These calculated values have been blurred a little, so none is exact

approximate DFT-HSE06 gives the Ca_Zr-Ca_Zr associate in baddeleyite (zirconia) (remark: the host may rearrange around Ca_Zr–Ca_Zr(+1); a lower state of Ca_Zr–Ca_Zr(+1) may be missing; the host may rearrange around Ca_Zr–Ca_Zr(0)) a donor level (+1/0) above E_v of 0.58 eV. approximate DFT-HSE06 predicts that Ca_Hf in monoclinic hafnium oxide in P2₁/c, #14 (remark: the host may rearrange around Ca_Hf(0)) has a transition level (0/-2) above E_v of 1.22 eV. approximate DFT-HSE06 gives N_O in α-alumina (remark: N_O(+4) may not be converged) a transition level (+4/+3) above E_v of 0.27 eV. approximate DFT-HSE06 predicts that the Ga_As-Ga_As associate in zinc-blende gallium arsenide in F4̄3m, #216 has a donor level (+1/0) above E_v of 0.34 eV.